{"formula": "cubic potassium selenide (110) on top of cubic indium antimonide (100)", "xc": "ML-r2SCAN+rVV10", "remark": "this method failed a lab check", "work of separation [J m⁻²]": 0.6}